Read every value below as a machine-learned estimate of what the stated method would give, not as a calculation or measurement. Some random noise has been added.

The ML-r2SCAN data give the dopant segregation energy (best interface site relative to the semiconductor interior, negative if the interface is preferred) for boron at a site normally held by Si at the NbCrN/Si(001) interface (remark: an idealized interface) as about -1.2 eV.
With ML-r2SCAN, the segregation energy (energy change on moving the dopant from inside the semiconductor to its most stable interface site) for the iron interstitial at the interface of Si(110) with an overlayer of ScRh3 (remark: an idealized interface) is -2.8 eV.
Applied to Al0.6Ti0.4O1.7 on Si(001) with the H_i defect at the interface (remark: an idealized interface; a learned potential made the glass), ML-r2SCAN gives the minimum segregation energy (interface minus semiconductor interior, at the most favourable site) as about -0.55 eV.
Using ML-r2SCAN, we find that the segregation energy (best interface site versus semiconductor bulk, negative values favour pile-up) for an extra sulfur atom between lattice sites at the SiGe(001) face beneath a layer of TiPdGe (remark: an idealized interface) is about -3.6 eV.
When an interface between VGe2 (CrSi2 type) and Si(110) containing interstitial platinum (remark: an idealized interface) is treated with ML-r2SCAN, the interface segregation energy (referenced to the dopant inside the semiconductor, negative if the best interface site attracts it) is -2.3 eV.
In this work, the interfacial segregation energy for the Zr_i defect located at the Si(111)/Ga boundary (remark: an idealized interface) at the ML-r2SCAN level is about -2.8 eV.
As for the phosphorus-on-Si substitution at the interface of CaAl2 on Si(001) (remark: an idealized interface), the bulk-to-interface segregation energy with ML-r2SCAN comes out at -1.29 eV.
The short answer is that the ML-r2SCAN dopant segregation energy (best interface site relative to the semiconductor interior, negative if the interface is preferred) for a substitutional arsenic atom at the interface of V5Si3 (relaxed from COD 1539602) on Ge(001) (remark: an idealized interface) is about -1.5 eV.
For a system consisting of a substitutional nitrogen atom at the interface of NiGe on SiGe(001) (remark: an idealized interface), the ML-r2SCAN best-site segregation energy is -1.3 eV.
ML-r2SCAN dopant segregation energy (positive if the dopant prefers the semiconductor interior to every interface site) for interstitial fluorine sitting between the Ga2O3 film and the Si(001) surface (remark: an idealized interface; a learned potential made the glass): -2.5 eV.
If ML-r2SCAN is used for nitrogen at a site normally held by Si at the Mg (hcp)/Si(110) interface (remark: an idealized interface), the resulting interface segregation energy is -2.8 eV.
The bulk-to-interface segregation energy that ML-r2SCAN assigns to a substitutional arsenic atom located at the Si(110)/TiPt3 boundary (remark: an idealized interface) is -0.8 eV.
Within the ML-r2SCAN approximation, the interfacial dopant segregation energy for substitutional antimony in the interfacial region of CaAl2/Si(111) (remark: an idealized interface) takes the value -1.6 eV.
The best-site segregation energy for an extra palladium atom between lattice sites at the interface of ScZn12 on Si(111) (remark: an idealized interface), according to ML-r2SCAN, is about -2.13 eV.
For the bulk-to-interface segregation energy of one hydrogen atom in an interstitial position at the junction of Al0.6Hf0.4O1.7 and SiGe(001) (remark: an idealized interface; a learned potential made the glass), ML-r2SCAN yields -1.37 eV.
Q: What is the ML-r2SCAN interfacial segregation energy (energy at the preferred interface site, taking the semiconductor interior as zero) for a single niobium interstitial where Sc2Pt meets Si(110) (remark: an idealized interface)? A: -1.9 eV.
